Approximate values from a learned model for real and hypothetical materials (not first-principles results):

SrPtAs2O5 (P21/c) / ML-r²SCAN / predicted band gap 2.70 eV